KAlZn2 (space group Cmcm, orthorhombic) by ML-r2SCAN meta-GGA => electron-phonon resistivity at 300 K 31.8 μΩ-cm
Ni3Pd2Pt (space group P6/mmm, hexagonal) by ML-r2SCAN meta-GGA => intraband plasma energy at the r2SCAN level 5.77 eV
Zn4SbPBr2(0 0 1) (space group I-42m, tetragonal) by ML-r2SCAN+rVV10 => ionization energy 5.54 eV
YNi2AlGe2 (space group Cmmm, orthorhombic) by ML-r2SCAN meta-GGA => electron-phonon resistivity at 300 K 17.1 μΩ-cm
Pd2GaGeSe8 (space group P2/m, monoclinic) by ML-r2SCAN meta-GGA => bulk modulus B 51.0 GPa
ScZrCo2 (space group Fm-3m, cubic) by ML-r2SCAN meta-GGA => E_form -0.33 eV/atom
V3Hf on amorphous HfO2 by ML-r2SCAN meta-GGA (remark: a learned potential made the glass) => ideal work of separation with unrelaxed surfaces 3.82 J m⁻²
Y12F6In (space group Im-3, cubic) by ML-r2SCAN meta-GGA => estimated E_gap 0.00 eV